Neural-network predictions for possibly hypothetical materials (not first-principles results):

When HgSbAs [P3m1] is calculated with ML-r2SCAN+rVV10, quasi-harmonic to first order, the r²SCAN orientation-averaged coefficient of linear thermal expansion at 300 K is 19.1 ppm/°C.

When InGaO3 [R3c] is calculated with ML-r²SCAN, the direction-averaged coefficient of linear thermal expansion (CLTE) at 300 K is 7.1 ppm/°C.

We ran ML-r2SCAN, quasi-harmonic to first order on Si7Sn7Ge2As12 [C2/m] and found that its r²SCAN orientation-averaged coefficient of linear thermal expansion at 300 K is 6.6 ppm/°C.

When magnesium gallium selenide [Pnma] is calculated with ML-r2SCAN, quasi-harmonic to first order, the r²SCAN orientation-averaged coefficient of linear thermal expansion at 300 K is 10.0 ppm/°C.

When Tl16InB15Se32 [I-4] is calculated with ML-r2SCAN, quasi-harmonic to first order, the r²SCAN orientation-averaged coefficient of linear thermal expansion at 300 K is 16.6 ppm/°C.

We ran ML-r2SCAN, quasi-harmonic to first order on Sc4B6O15 [R3] and found that its r²SCAN orientation-averaged coefficient of linear thermal expansion at 300 K is 2.9 ppm/°C.

We ran ML-r2SCAN, quasi-harmonic to first order on BaFeSn3 [I4mm] and found that its r²SCAN orientation-averaged coefficient of linear thermal expansion at 300 K is 16.2 ppm/°C.

When Cr3B2C [P-1] is calculated with ML-r²SCAN, the direction-averaged coefficient of linear thermal expansion (CLTE) at 300 K is 6.4 ppm/°C.

We ran ML-r2SCAN, quasi-harmonic to first order on CaWCo6 [I-4] and found that its r²SCAN orientation-averaged coefficient of linear thermal expansion at 300 K is 11.9 ppm/°C.

When HfTiGe [Pnma] is calculated with ML-r²SCAN, the direction-averaged coefficient of linear thermal expansion (CLTE) at 300 K is 8.0 ppm/°C.

We ran ML-r²SCAN on BaRu2O6 [P-31m] and found that its direction-averaged coefficient of linear thermal expansion (CLTE) at 300 K is 4.7 ppm/°C.

When KSi2 [R-3m] is calculated with ML-r²SCAN, the direction-averaged coefficient of linear thermal expansion (CLTE) at 300 K is 15.7 ppm/°C.

We ran ML-r2SCAN, quasi-harmonic to first order on Ba3Sn3N4 [C2] and found that its r²SCAN orientation-averaged coefficient of linear thermal expansion at 300 K is 14.7 ppm/°C.

When Y24Al7TcO48 [I-4] is calculated with ML-r²SCAN, the direction-averaged coefficient of linear thermal expansion (CLTE) at 300 K is 7.7 ppm/°C.

When Zn4Co3 [R-3m] is calculated with ML-r2SCAN, quasi-harmonic to first order, the r²SCAN orientation-averaged coefficient of linear thermal expansion at 300 K is 15.7 ppm/°C.

We ran ML-r2SCAN, quasi-harmonic to first order on CoPtTeO6 [P312] and found that its r²SCAN orientation-averaged coefficient of linear thermal expansion at 300 K is 6.7 ppm/°C.

We ran ML-r2SCAN, quasi-harmonic to first order on Sr2LaScO5 [C2] and found that its r²SCAN orientation-averaged coefficient of linear thermal expansion at 300 K is 11.8 ppm/°C.

We ran ML-r2SCAN, quasi-harmonic to first order on Lu5Mg2Al3S8O6 [P-1] and found that its r²SCAN orientation-averaged coefficient of linear thermal expansion at 300 K is 8.0 ppm/°C.

When SrSmLa3O7 [Cmm2] is calculated with ML-r2SCAN, quasi-harmonic to first order, the r²SCAN orientation-averaged coefficient of linear thermal expansion at 300 K is 9.3 ppm/°C.

When CsLiZrS3 [Cmcm] is calculated with ML-r²SCAN, the direction-averaged coefficient of linear thermal expansion (CLTE) at 300 K is 21.2 ppm/°C.

When LiCa3LuS5 [R-3m] is calculated with ML-r2SCAN+rVV10, quasi-harmonic to first order, the r²SCAN orientation-averaged coefficient of linear thermal expansion at 300 K is 16.4 ppm/°C.

When Cr7Ge [C2/m] is calculated with ML-r2SCAN, quasi-harmonic to first order, the r²SCAN orientation-averaged coefficient of linear thermal expansion at 300 K is 13.2 ppm/°C.

We ran ML-r2SCAN, quasi-harmonic to first order on Ti6GaAs2 [P-62m] and found that its r²SCAN orientation-averaged coefficient of linear thermal expansion at 300 K is 8.9 ppm/°C.

When Zr21Ta6CoC9 [P21/m] is calculated with ML-r2SCAN, quasi-harmonic to first order, the r²SCAN orientation-averaged coefficient of linear thermal expansion at 300 K is 6.0 ppm/°C.